Estimates, from a fitted model

ML-estimated fundamental gap [eV]
BrCl = 2.50
MoPO4 = 2.25
Sb2Se2.82S0.18 (#62) = 1.16
TeZn2S3 = 2.13
SbSe3Br15 = 2.11
Ag0.65Bi0.45I1.9Cl0.1 = 1.64
Rb6SeI4 (#128) = 3.47
Cs9Bi13O24 (cesium bismuth oxide) = 2.89
Al0.3B0.7Sb = 1.19
MnIn2Ga2H2Se8 = 2.30
Na5Pr(MoO4)4 = 3.60
Cs2Ge3(SbS5)2 = 2.52
KNdTaO2 (potassium neodymium tantalum oxide) (#74) = 1.49
Si2GeP3 = 1.50
Ir6In32O21 (iridium indium oxide) = 1.05
Ba6Al2Sn0.95Ge0.05Se11 = 2.13
RbB5PbO9 = 3.13
Sr2Ag0.05Cu0.95S3 (strontium silver copper sulfide) (#71) = 1.71
ZnSP2 = 1.61
Sn2.4Ge0.6WO6 = 2.55
Ba3Zn3Te2O12 = 3.64
Ge0.08Zn0.92Sb = 0.64
R-3 Sr2NdNbO6 = 3.89
Ni0.4N0.6P = 0.78